compound, symmetry, case, theory, remark, result
L12 MgPt3(111), -, -, an ML model of the study of adsorption in HSE06+D4 (starting from r2SCAN's structures), -, HSE06-D4 E_ad of H -0.80 eV
"amorphous Si-Ta-Ti-O-N (cation ratio Si:Ta:Ti = 45:40:15, N/(N+O) = 0.11)", -, -, ML-DFT-r2SCAN, a learned potential made the glass, estimated electronic gap counting tail states 2.73 eV
stack with a mixed oxide of cesium (50%) and sodium (50%) between amorphous SiO2 and amorphous HfO2, -, -, ML-DFT-r2SCAN, a learned potential made the glass; this method failed a lab check; the HfO2 is largely crystalline, V_th shift -2.055 V
NdReO4(CO3), Iba2, (011) surface, ML-r2SCAN+rVV10, 4f levels left out, ionization potential (IP) 8.01 eV
amorphous ZrTiHfLuOx (Zr:Ti:Hf:Lu = 34:31:22:13), -, -, ML-r2SCAN+rVV10, a learned potential made the glass, Young's modulus of elasticity 132 GPa
K2Sc2P2O, "P-1, triclinic", -, ML-DFT-r2SCAN, -, ΔH_f -1.68 eV atom⁻¹
Ta2C(01-11) covered by Nb3Al2C(110), -, -, ML-r2SCAN+rVV10, this method failed a lab check, work of separation 3.88 J m⁻²
Ca2Co3Ni2BiF18, "P1, triclinic", 300 K, ML-r2SCAN+U, -, lattice thermal conductivity without isotope scattering 1.50 W/(m·K)